About these data: all values are estimated by a machine-learned model of the named method and are neither calculated nor measured. Some random noise has been added.

[ML-predicted HSE06] The binding energy (positive if they attract) (between neutral defects) for Ba on Si's site next to Ru on Si's site in 4H-SiC (P63mc) is 0.3 eV.
Method: ML-predicted HSE06; property: Eb for neutral pair from neutral constituents (positive means attraction); structure: Co_Ga–Ni_i in GaAs; value: 1.0 eV.
Property: binding energy (positive if they attract) (between neutral defects); system: the S–Cd complex (S_i–Cd_In) in CuAu-type InGaAs2 (ordered alloy structure); ML-predicted HSE06 value: 0.49 eV.
Density functional theory with ML-predicted HSE06 puts the complex binding energy (neutral pair from neutral constituents, positive = bound) for a pair made of interstitial iron and a gallium vacancy defect (Fe_i–Vac_Ga) in IGZO (InGaZnO4) (P2/m, ordered alloy structure) at about 7.6 eV.
Method: ML-predicted HSE06; property: pairing energy (neutral pair from neutral constituents, positive = bound); structure: a vacancy of Zn next to B on Zn's site in cubic ZnS; value: 3.68 eV.
We consider Cl on O's site next to interstitial H in ceria (CeO2) (Fm-3m), for which the ML-predicted HSE06 pair binding energy (neutral pair from neutral constituents, energy cost of separating the pair) is about 0.8 eV.
The table lists the ML-predicted HSE06 binding energy E_b (energy cost of separating the pair) for neutral pair from neutral constituents for P on O's site next to interstitial Mo in bixbyite In2O3 (Ia-3) as 1.79 eV.
Estimated binding energy (positive if they attract) (between neutral defects) for the aluminum–gallium complex (Al_Cu–Ga_Cu) in cubic dicopper oxide (Cu2O) (Pn-3m) (ML-predicted HSE06): 1.6 eV.
When Ti replacing Ga complexed with Be replacing Ga in GaP is treated with ML-predicted HSE06, the binding energy Eb (neutral pair from neutral constituents, positive if bound) is 2.02 eV.
For the Cr<sub>Mg</sub>-C<sub>Mg</sub> complex in B1 MgO, ML-predicted HSE06 gives the binding energy (isolated defects minus complex) for neutral defects as 2.92 eV.
